Estimates, from a fitted model

# ML-estimated lattice constant a [nm]; ML-estimated highest phonon frequency [cm⁻¹]; ML-estimated incompressibility [GPa]
NbTe<sub>1.48</sub>S<sub>0.52</sub> (P6<sub>3</sub>/mmc): 0.3559 360 45.2
Pd<sub>1.72</sub>Mn<sub>0.28</sub>Si (P-62m): 0.768 360 163
GaLaTeO<sub>6</sub> (P-31c): 0.5152 710 138
CeCuAsO (P4/nmm): 0.3977 370 104
HgCu (P4/mmm): 0.3044 140 92
ScNa₂B₄H₂₀N₄ (I4₁/a, tetragonal): 0.852 2800 18.8
Zn<sub>2</sub>LiP<sub>2</sub> (I4/mmm): 0.4043 380 65
Ge<sub>3</sub>Yb<sub>0.72</sub>Hf<sub>0.28</sub> (Pm-3m): 0.5141 240 84
PdSi<sub>7.8</sub>B<sub>0.2</sub>Cu<sub>4</sub> (I4/mmm): 0.5801 470 123
Sn<sub>2</sub>Fe<sub>2</sub>Ca (I4/mmm): 0.4335 250 65
Zn<sub>2</sub>RhLa (Fm-3m): 0.657 200 84
Na<sub>2</sub>Ge<sub>2</sub>P<sub>2</sub>O (I4/mmm): 0.6040 630 36.8
FeAgP (P4/nmm): 0.3728 390 118